According to ML-r²SCAN, quasi-harmonic to first order, tetragonal LaTa2BiO8 (lanthanum tantalum bismuth oxide) (I4_1/amd, tetragonal) has a mean linear thermal expansion at 300 K by r2SCAN of 6.0 10⁻⁶/K.

At the ML-DFT-r2SCAN level, trigonal Mo9O (molybdenum oxide) (P-3m1, trigonal) shows a shear modulus of 108 GPa.

At the ML-r²SCAN+rVV10 level, SiZnOxNy glass (Si:Zn = 79:21, O:N = 54:46) (remark: a learned potential made the glass) shows a formation energy of -1.84 eV/atom.

At the ML-r²SCAN+rVV10 level, monoclinic ZnP2 (zinc phosphide) (C2/c, monoclinic) shows an energy of formation of -0.28 eV per atom.

At the ML-r²SCAN+rVV10, without spin-orbit coupling, averaged at 300 K, over all directions level, Y2MgSnO6 (R3) shows a mean hole mass of 3.9 mₑ.

At the ML-r²SCAN+U level, rhombohedral HBO2 (R-3m, rhombohedral) shows an estimated band gap of 7.20 eV.

According to ML-DFT-r2SCAN, monoclinic Pd-Pt-Cu compound PdPt6Cu5 (P2/m, monoclinic) has a bulk modulus of 218 GPa.

At the ML-DFT-HSE06 level, aluminogermanate sodalite Na4Al3Ge3O12I shows an estimated band gap of 4.99 eV.

At the ML-DFT-r2SCAN level, Cs3Cu3As2 (R-3m) shows a shear modulus of 7.9 GPa.

At the ML-r²SCAN with HSE06 band edges level, Pd2B on GaAs(110) (remark: this method failed a lab check) shows an electron barrier of 0.67 eV.

At the ML-r²SCAN+rVV10 level, rhombohedral RbK2Mg2Cl7 (rubidium potassium magnesium chloride) (R3, rhombohedral) shows a hole mass of 4.7 m_e.

According to ML-r²SCAN+rVV10 with HSE06 band edges, Rh(001) in contact with corundum-structured In2O3(11−20) has an electron barrier of -0.25 eV.

According to ML-DFT-r2SCAN, In0.06Ge0.28Sb0.4Te0.26 glass (remark: a learned potential made the glass) has a static dielectric constant of 37.3.

According to ML-r²SCAN+D3, Ga0.23Ge0.15Sb0.18Se0.44 glass (remark: a learned potential made the glass) has an estimated gap without tail states of 1.46 eV.

At the ML-DFT-r2SCAN level, the (100) surface plane of tetragonal SrZn2Ge2 (strontium zinc germanide) (P4/nmm, tetragonal) shows a surface energy of 0.76 J/m².

According to ML-DFT-r2SCAN, orthorhombic Mn5SiIrRh (Pbam, orthorhombic) has an estimated band gap of 0.00 eV.

According to ML-GW (G₀W₀@r²SCAN), MgCl2 (P-3m1) has an estimated band gap of 8.97 eV.

At the ML-r²SCAN with HSE06 band edges level, Er5Si3 in contact with Si(110) (remark: this method failed a lab check; 4f levels left out) shows an electron barrier of 0.36 eV.

At the ML-r²SCAN with HSE06 band edges level, YRh5 on Si(110), with segregated Pt (remark: this method failed a lab check) shows an electron barrier of 0.65 eV.

At the ML-DFT-r2SCAN level, tetragonal Fe-Pt compound FePt3 (I4/mcm, tetragonal) shows a mean linear thermal expansion at 300 K of 10.3 ppm/K.

At the ML-DFT-r2SCAN level, the (011) surface plane of orthorhombic CuAuSc2S4 (copper gold scandium sulfide) (Pmc2_1, orthorhombic) shows a surface energy of 0.51 J/m².

At the ML-HSE06 + spin-orbit coupling level, the junction between InP0.125As0.875 and Hg0.1875Cd0.1875Mg0.625S0.9375Te0.0625, strained to InP (110) (remark: this method failed a lab check) shows a hole barrier from the first layer into the second of 1.40 eV.

At the ML-DFT-r2SCAN level, rhombohedral Ag-Rh-Ga compound AgRh4Ga3 (R-3m, rhombohedral) shows a shear modulus of 76 GPa.

At the ML-r²SCAN on a learned potential's paths level, interstitial In diffusion in hexagonal InN (indium nitride) (P6_3mc, hexagonal) (ion charge: 3, path: the easiest) shows a migration barrier of 0.81 eV.

According to ML-DFT-HSE06, the point defect C_N in tetragonal Li8N2Se (I4_1md, tetragonal) (remark: further charges may be stable) has a transition level above valence band (0/-1) of 2.03 eV.

According to ML-DFT-r2SCAN, tetragonal ThPbN2F2 (P4/nmm, tetragonal) has a static permittivity of 36.2.

At the ML-r²SCAN with HSE06 band edges level, TiIr3 in contact with diamond(100) (remark: this method failed a lab check) shows an electron barrier of 4.33 eV.

According to ML-r²SCAN with HSE06 band edges, the point defect Br_N in monoclinic C18H10Br2N2O4 (P2_1/c, monoclinic) (remark: further charges may be stable) has a transition level above valence band (0/-1) of 2.64 eV.

According to ML-r²SCAN+rVV10, triclinic Tl4InAu5Se2O14 (P-1, triclinic) has a hole mass of 2.03 m_e.

At the ML-DFT-r2SCAN level, hexagonal Lu-Cs-Ni compound Lu6CsNi2 (11-20) (P-62m, hexagonal) shows a surface energy of 0.69 J/m².

According to ML-r²SCAN+rVV10 with HSE06 band edges, the point defect H_i in trigonal BaMg2P2 (barium magnesium phosphide) (P-3m1, trigonal) (defect formation energy minimized over growth conditions) (remark: further charges may be stable) has a formation energy with Fermi level in mid gap of 1.29 eV.

According to ML-r²SCAN+rVV10, Nb0.33Sn0.15Sb0.09S0.43 glass (remark: a learned potential made the glass) has a Young's modulus of 58 GPa.